Surrogate-model predictions

1. zircon-type ZrSiO₄ in I4₁/amd, no. 141, interstitial arsenic diffusion, q = -1: ML-predicted HSE06 migration barrier 0.68 eV
2. zinc-blende CdTe in F4̄3m, no. 216, tungsten–vacancy pair moving on the cadmium sublattice, q = -1: estimated HSE06 migration barrier 1.87 eV
3. zinc-blende GaSb in F4̄3m, no. 216, interstitial oxygen diffusion, q = -2: ML-predicted r²SCAN migration barrier 1.62 eV
4. polar orthorhombic HfO₂ in Pca2₁, no. 29, interstitial ruthenium diffusion, q = +3: ML-predicted r²SCAN migration barrier 3.19 eV
5. wurtzite AlN in P6₃mc, no. 186, tellurium–vacancy pair moving on the nitrogen sublattice, q = +4: ML-r²SCAN migration barrier 3.43 eV
6. θ-Al₂O₃ in C2/m, no. 12, interstitial tantalum diffusion, q = +5: ML-estimated r²SCAN migration barrier 2.27 eV
7. wurtzite GaN in P6₃mc, no. 186, interstitial tungsten diffusion, q = +6: ML-estimated r²SCAN migration barrier 2.13 eV
8. rock-salt MgO in Fm3̄m, no. 225, interstitial selenium diffusion, q = +2: ML-predicted r²SCAN migration barrier 1.15 eV
9. fluorite-type CaF₂ in Fm3̄m, no. 225, interstitial tin diffusion, q = +4: surrogate r²SCAN migration barrier 2.67 eV
10. SnO2 in P42/mnm, Ge migration by the interstitial mechanism, rutile, charge 0: ML-r²SCAN migration barrier 0.64 eV
11. Si2N2O in Cmc21, W migration by the interstitial mechanism, orthorhombic, charge +1: ML-r²SCAN migration barrier 0.82 eV
12. bixbyite In₂O₃ in Ia3̄, no. 206, sodium–vacancy pair moving on the indium sublattice, q = -5: estimated r²SCAN migration barrier 1.92 eV
13. zinc-blende BN in F4̄3m, no. 216, interstitial bromine diffusion, q = -1: ML-estimated r²SCAN migration barrier 2.43 eV
14. garnet Y₃Al₅O₁₂ in Ia3̄d, no. 230, arsenic–vacancy pair moving on the oxygen sublattice, q = +1: estimated r²SCAN migration barrier 2.19 eV
15. zinc-blende AlAs in F4̄3m, no. 216, gallium–vacancy pair moving on the aluminum sublattice, q = -3: surrogate HSE06 migration barrier 2 eV
16. Ag in Fm-3m, Cu migration by the vacancy mechanism, fcc, on Ag's site, paired with a vacancy of Ag: ML-r²SCAN migration barrier 0.63 eV